# ML estimates for materials that may not exist

Formula & Symmetry & Method & Interband ε2 (1.5 eV) \\
\hline
Ca8Al3In2Rh & P-31m & ML-DFT-r2SCAN & 20.7 \\